Estimates for ideal, clean interfaces

surrogate r²SCAN+rVV10 gives CoPt(001) [P4/mmm] grown on indium(001) [I4/mmm] a work of separation W_sep of 2.8 J m⁻². surrogate r²SCAN+rVV10 predicts that I4/mcm Mo5Si3(110) on Pm-3m TmAu(100) has a work of separation W_sep of 3.35 J m⁻². surrogate r²SCAN+rVV10 predicts that scandium(III) sulfide (001) [Fddd] grown on copper aluminum disulfide (110) [I-42d] has a work of separation W_sep of 1.31 J m⁻². surrogate r²SCAN+rVV10 predicts that FeAl₃Si₂(001) [Pbcn] grown on copper tungsten sulfide (001) [I-42m] (remark: this method failed a lab check: work of separation) has a work of separation W_sep of 0.72 J m⁻². surrogate r²SCAN+rVV10 gives R-3m B(11-20) on Pmc21 ScAlN2(110) [wurtzite (10-10)] a work of separation W_sep of 4 J m⁻². surrogate r²SCAN+rVV10 predicts that ThRh₃(100) [Pm-3m] grown on Co₂MnGe(110) [Fm-3m] has a work of separation W_sep of 4.42 J m⁻². surrogate r²SCAN+rVV10 gives lead(100) [Fm-3m] grown on cadmium sulfide (11-20) [P6₃mc] (remark: this method failed a lab check: work of separation) a work of separation W_sep of 0.47 J m⁻². surrogate r²SCAN+rVV10 predicts that the titanium(0001)–Si-terminated pentatungsten trisilicide (110) interface (remark: this method has passed no lab check, and failed one on pairs that react) has a work of separation W_sep of 4.67 J m⁻². surrogate r²SCAN+rVV10 gives rhenium(0001) [P6₃/mmc] grown on beryllium sulfide (110) [F-43m] (remark: this method failed a lab check: work of separation) a work of separation W_sep of 1.61 J m⁻². surrogate r²SCAN+rVV10 gives calcium(110) [Fm-3m] grown on magnesium(0001) [P6₃/mmc] a work of separation W_sep of 1.13 J m⁻². surrogate r²SCAN+rVV10 gives the chromium(110)–magnesium carbonate (10−14) interface (remark: this method failed a lab check: a work of adhesion's change between two substrates) a work of separation W_sep of 0.71 J m⁻². surrogate r²SCAN+rVV10 gives CoPt(001) [P4/mmm] grown on zirconium diselenide (0001) [P-3m1] (remark: this method failed a lab check: work of separation) a work of separation W_sep of 1.43 J m⁻². surrogate r²SCAN+rVV10 gives FeNi₃(111) [Pm-3m] grown on sodium bifluoride (01-12) [R-3m] (remark: this method failed a lab check: work of separation) a work of separation W_sep of 0.41 J m⁻². surrogate r²SCAN+rVV10 gives Nb₃Pt(100) [Pm-3n] grown on barium fluoride (111) [Fm-3m] (remark: this method failed a lab check: work of separation) a work of separation W_sep of 1.05 J m⁻². surrogate r²SCAN+rVV10 predicts that tantalum diboride (0001) [P6/mmm] grown on titanium disilicide (010) [Fddd] has a work of separation W_sep of 4.56 J m⁻². surrogate r²SCAN+rVV10 gives gold(110) [Fm-3m] grown on lanthanum yttrium oxide (001) [Pnma] (remark: this method failed a lab check: work of separation) a work of separation W_sep of 1.3 J m⁻². surrogate r²SCAN+rVV10 gives Fm-3m NdS(100) on Pnnm CrB4(101) a work of separation W_sep of 1.99 J m⁻². surrogate r²SCAN+rVV10 predicts that TaRu(110) [P4/mmm] grown on barium selenide (100) [Fm-3m] (remark: this method failed a lab check: work of separation) has a work of separation W_sep of 1.18 J m⁻². surrogate r²SCAN+rVV10 gives Pm-3m VIr3(100) on P63/mmc V2AlC(0001) a work of separation W_sep of 6.34 J m⁻². surrogate r²SCAN+rVV10 predicts that tantalum dioxide (100) [P4₂/mnm] grown on molybdenum mononitride (11-20) [P6₃mc] has a work of separation W_sep of 2.58 J m⁻². surrogate r²SCAN+rVV10 gives the strontium(111)–yttrium phosphate (100) interface (remark: this method failed a lab check: a work of adhesion's change between two substrates) a work of separation W_sep of 0.98 J m⁻². surrogate r²SCAN+rVV10 gives titanium trialuminide (112) [I4/mmm] grown on Ti₅Te₄(100) [I4/m] a work of separation W_sep of 0.95 J m⁻². surrogate r²SCAN+rVV10 gives iron(111) [Im-3m] grown on PdGa(111) [P2₁3] a work of separation W_sep of 3.93 J m⁻². surrogate r²SCAN+rVV10 gives NdCd(111) [Pm-3m] grown on tantalum diantimonide (10-1) [C2/m] a work of separation W_sep of 2.1 J m⁻².